Compound & Symmetry & Functional & Resistivity times mean free path along best axis [×10⁻¹⁶ Ω m²] \\
\hline
Ba₂Rh₂GaSn₃ & I4/mmm & ML-r2SCAN & 18.0 \\
Hf₅PtZn₄ & P4/mmm & ML-r2SCAN & 19.2 \\
La₃Co₂ & R3̄c & ML-r2SCAN & 23.5 \\
Mg₄VPt₅ & P4/mmm & ML-r2SCAN & 14.3 \\
SrNi5Sb3 & Cmcm & ML-r2SCAN & 17.0 \\
ordered Al₀.₈In₀.₂Ru & P4/mmm & ML-r2SCAN & 6.12 \\
Fe5NiRh6 & Cmmm & ML-r2SCAN & 12.4 \\
Mg₃Au₄Al₇ & C2/m & ML-r2SCAN & 11.3 \\
Tl₂Sb₃Te₆ & C2/m & ML-r²SCAN+rVV10 & 29.5 \\
CoPt3Au2S8 & P21/c & ML-r²SCAN+rVV10 & 35.9 \\
NiCo₄Ga₅ & P4/mmm & ML-r2SCAN & 11.9 \\
Mn₇PtP₂ & P4/mmm & ML-r2SCAN & 17.0 \\